Estimates for ideal, clean interfaces

Formula & Theory & Remark & W_sep [J m-2] \\
\hline
orthorhombic ZrSi(010)/cubic NaCl(110) & estimated r²SCAN+rVV10 & this method failed a lab check: work of separation & 0.46 \\
Pmmn RuB2(001) on R-3c GaBO3(10-14) & estimated r²SCAN+rVV10 & this method failed a lab check: work of separation & 1.38 \\
cubic Cr(100)/hexagonal TaB2(10-11) & estimated r²SCAN+rVV10 & - & 3.53 \\
orthorhombic PbCl2(101)/monoclinic As2Se3(010) & estimated r²SCAN+rVV10 & - & 0.36 \\
cubic Al(100)/hexagonal ScTe(10-10) & estimated r²SCAN+rVV10 & - & 0.57 \\
tetragonal Y2BiO2(001)/hexagonal Si3N4(10-10) & estimated r²SCAN+rVV10 & this method failed a lab check: work of separation & 2.72 \\
cubic LaSb(100)/cubic Si(111) & estimated r²SCAN+rVV10 & this method failed a lab check: work of separation & 1.71 \\
Re-terminated rhenium diboride-type ReB2(0001)–Mg(0001) interface & estimated r²SCAN+rVV10 & this method has passed no lab check, and failed one on pairs that react & 2.8 \\